# Predictions of a model fitted to DFT for possibly hypothetical materials (not calculations)

Crystal & Method & Remark & Unrelaxed work of separation [J/m²] \\
\hline
LaNb on amorphous HfSiO4 & ML-r2SCAN & a learned potential made the glass & 2.30 \\